Estimated by a model fitted to DFT

ML-estimated r2SCAN+rVV10 predicts that Ca(001) on Sr-ended SrMoO3(001) (cubic perovskite structure) (remark: this method has passed no lab check, and failed one on pairs that react) has an ideal work of separation of 0.75 J/m^2.